Task: estimate the ML-r2SCAN+rVV10 with HSE06 band edges result for Fm-3m RbH(110) on P63/m Si3N4(10-10).
Answer: valence band offset Ev(RbH) − Ev(Si3N4) 0.16 eV